LaSePO6 in P321, no. 150 (temperature: 300) was studied in ML-r2SCAN meta-GGA, where its isotope-pure κph at T = 300 K, averaged over directions (BTE, r2SCAN) equals 1.6 W/(m K).
Within ML-r²SCAN+D4, Ni3Pd6Rh3Pb2S14 in P4/mmm is found to have an estimated energy gap of 0.0 eV.
Within ML-r2SCAN meta-GGA, a (112)-oriented surface of CsIr4Ge3 in P4/mmm, no. 123 is found to have a r2SCAN Ead(CH3) of 0.2 eV.
Within ML-r2SCAN meta-GGA, Ni2Cu5Zn4Sb4 in P6/mmm is found to have an elastic shear modulus of 34 GPa.
Within ML-G0W0 from HSE06 with spin-orbit coupling, SrMgCd5O7 in P-1, no. 2 is found to have an estimated energy gap of 2.3 eV.
Within an ML model of a dielectric-dependent hybrid + SOC, a LaAlO3/AgSbO3 heterostructure, coherently strained to (001)-oriented KNbO3 (remark: this method failed a lab check) is found to have a VBO (first layer − the second layer) of -0.6 eV.
Within ML-r2SCAN meta-GGA, Rh4Pt in I4/m, no. 87 is found to have an elastic shear modulus of 152 GPa.
Within ML-r2SCAN meta-GGA, a dilute Sn solute in Cu in Fm-3m is found to have a ΔH_sol (elemental solute reference) of 0.5 eV.
Within ML-r²SCAN+rVV10 with HSE06 band edges, a cubic BaMoO3(110)/rock-salt NaI(100) stack (remark: this method failed a lab check) is found to have an electron injection barrier of 1.7 eV.
Al(001) on a NaTaO3(001) substrate was studied in ML-r²SCAN+rVV10 with HSE06 band edges, where its electron injection barrier equals -0.1 eV.
Within ML-r2SCAN meta-GGA, MgAl2SiP4 in I-4, no. 82 is found to have an ε_elec from r2SCAN of 7.7.
Pt6GaSn2 in C2/m, no. 12 was studied in ML-r2SCAN meta-GGA, where its formation energy from the elements equals -0.4 eV/atom.
a-SiO2 covered by IrMg was studied in ML-r2SCAN meta-GGA (remark: a learned potential made the glass; this method failed a lab check), where its EWF equals 3.3 eV.
Within ML-HSE06 + SOC, In0.375Al0.0625Ga0.5625As/In0.0625Al0.9375As on AlAs(001) (remark: this method failed a lab check) is found to have a CBO (second layer − the first layer) of 0.4 eV.
Within ML-HSE06 hybrid DFT, K5Tb3In2Sn2Ge3O20 in Pnma, no. 62 is found to have a clamped-ion dielectric permittivity ε(∞) of 3.2.
Within ML-r²SCAN+rVV10 with HSE06 band edges, Cl on Se's site in Bi4(P2Se6)3 in P-1 (in the growth that favours it most) (remark: further charges may be stable) is found to have a defect formation energy E^f for a mid-gap Fermi level of 0.6 eV.
Li2Ge7 in R3m, no. 160 was studied in ML-r2SCAN meta-GGA, where its clamped-ion dielectric permittivity ε(∞) equals 17.
Within ML-r²SCAN+rVV10, without spin-orbit coupling, averaged at 300 K, over all directions, Ag2PdI6 in R-3, no. 148 is found to have an average effective mass of holes of 1.2 m_e.
K2(NO3)(N3) in Pca21 was studied in ML-HSE06 hybrid DFT, where its estimated energy gap equals 3.7 eV.
Within ML-r2SCAN meta-GGA, Cs2Li4SbAs in Pmm2 is found to have a clamped-ion dielectric permittivity ε(∞) of 5.7.
Within ML-r2SCAN meta-GGA, amorphous Te-Si (15 at.% Si, balance Te) (remark: a learned potential made the glass) is found to have an ε(0) of 24.
Within ML-DD-RSH-CAM, Va_{Sb} in Mg3AlSb3 in Pnma, no. 62 (remark: further charges may be stable) is found to have a transition level ε(0/−) measured from the VBM of 0.5 eV.
A (001)-oriented surface of CoNbO4 in Imma, no. 74 was studied in ML-r²SCAN+U+rVV10, where its ionisation energy equals 7.1 eV.
CoSi3P3 in P21 (temperature: 300) was studied in ML-r²SCAN+rVV10, where its isotope-pure κph at T = 300 K, averaged over directions (BTE, r2SCAN) equals 35 W/(m K).
Within ML-HSE06 hybrid DFT, a (100)-oriented surface of SrP2O6 in P21/c, no. 14 (from the bulk band edges) is found to have an ionisation energy of 9.2 eV.
amorphous Si-Hf-O (cation ratio Si:Hf = 60:40) was studied in ML-r²SCAN with HSE06's shift (remark: a learned potential made the glass; this method failed a lab check), where its estimated Eg (Tauc) equals 6.1 eV.
Within ML-r²SCAN+D4, AcIn2S in P-3m1, no. 164 is found to have a bulk elastic modulus of 46 GPa.
Va_{Ca} in CaFe2PtO6 in Cmmm, no. 65 was studied in ML-HSE06 hybrid DFT (remark: further charges may be stable), where its transition level ε(0/−) measured from the VBM equals 0.4 eV.
A (111)-oriented surface of PtAg3Ga8 in Pm-3m, no. 221 was studied in ML-r2SCAN meta-GGA, where its Ead of H using r²SCAN equals 0.1 eV.
Within ML-r²SCAN+rVV10, amorphous zinc sodium silicon oxide (Zn0.35Na0.36Si0.29O1.11) (remark: a learned potential made the glass) is found to have a Young's modulus (Y) of 58 GPa.
The (11-20) surface of ZrRh2Pd2 in P-31m was studied in ML-r2SCAN meta-GGA, where its γ_surf equals 1.9 J/m².
FeGe4Zn2 in P42/mnm was studied in ML-r2SCAN meta-GGA, where its estimated energy gap equals 0.0 eV.